Formula, Symmetry, Case, Theory, Remark, Result
Ni3Zr on amorphous HfO2 with 4.5 O/nm² between them, -, -, ML-r²SCAN, a learned potential made the glass; this method failed a lab check, "Φ_m,eff 4.2 eV"
crystalline Ta3AgC4 on amorphous HfO2 with 4.5 O/nm² between them, -, -, ML-r²SCAN, a learned potential made the glass, ideal work of separation with unrelaxed surfaces 3.0 J/m²
La6Rh2Cu, P21/c, -, ML-r²SCAN, -, E_f -0.4 eV/atom
ZnMnS2, P-4m2, "interstitial Mn (Mn(i)), growth conditions giving the lowest defect formation energy", ML-r²SCAN+rVV10 with HSE06 band edges, further charges may be stable, energy of defect formation with the Fermi level at the gap centre 1.9 eV
TlYBeF6, P21/m, -, ML-r²SCAN, -, E_f -3.6 eV/atom
cubic Sc2O3(110) with a hexagonal WS2(0001) overlayer, -, -, ML-r²SCAN+rVV10 with HSE06 band edges, -, valence-band offset (WS2 minus Sc2O3) 1.2 eV
CoPd3Cu4, Im-3m, -, ML-r²SCAN, -, ħω_p 5.1 eV
zircon-type YVO4(100) with an orthorhombic MgSiN2(100) overlayer, -, -, ML-r²SCAN+rVV10 with HSE06 band edges, -, valence-band offset (MgSiN2 minus YVO4) 2.1 eV
Li2Tl2Tc2Br9Cl3, P6322, (10-10) surface plane, ML-r²SCAN+rVV10, -, surface energy per unit area 0.2 J/m²
β-Ga2O3/β-Al1.25Ga0.75O3 on β-Ga2O3(001), -, -, an ML model of a dielectric-dependent hybrid + spin-orbit coupling, this method failed a lab check, valence-band offset (β-Ga2O3 minus β-Al1.25Ga0.75O3) 0.2 eV
CaZn2O3, Cc, (010) surface plane, ML-r²SCAN, -, valence band maximum below the vacuum level 4.8 eV
Ga2Fe3Ge2C, I4/mcm, "germanium–iron anti-site defect pair, charge: 0", ML-r²SCAN, -, energy cost of swapping two nearby atoms 2.0 eV
CsCaZnF6, Imma, -, ML-HSE, -, estimated bandgap energy 0.5 eV
ZrPt2In2, Pmmn, (001) surface, ML-r²SCAN, -, work function Φ 4.3 eV
AlN(0001) with a TiRh3 overlayer, -, -, ML-r²SCAN with HSE06 band edges, this method failed a lab check, Schottky barrier Φ_n 3.2 eV
Zr4CO, Pnc2, -, ML-r²SCAN+U, without LO-TO splitting, maximum zone-center phonon frequency (no LO-TO splitting) 545 cm⁻¹
nickel stannate, R-3, "(0001) surface plane, from the bulk band edges", ML-r²SCAN+rVV10, -, valence band maximum below the vacuum level 6.0 eV
cubic LaRh2(111)/rock-salt KF(100) stack, -, -, ML-r²SCAN+rVV10 with HSE06 band edges, this method failed a lab check, Schottky barrier Φ_n 1.1 eV
LaI2Cl, I4/m, (110) surface plane, ML-r²SCAN, -, surface energy per unit area 0.1 J/m²
AgZn2AlSe4, I-42m, (102) surface plane, ML-r²SCAN+rVV10, -, valence band maximum below the vacuum level 5.9 eV
Pd6TaTeS, I4mm, -, ML-r²SCAN, -, ħω_p 3.2 eV
amorphous Ge17Sb22Te35Se26 (at.%), -, -, ML-HSE, a learned potential made the glass, estimated band gap (tail states excluded) 1.5 eV
La5NiGa2, Pbam, "neutral Ga vacancy (V(Ga)), at the Ga-rich extreme", ML-r²SCAN, -, formation enthalpy 1.7 eV
AlN(000-1) with a LaZn overlayer, -, -, ML-r²SCAN with HSE06 band edges, this method failed a lab check, Schottky barrier Φ_n 2.7 eV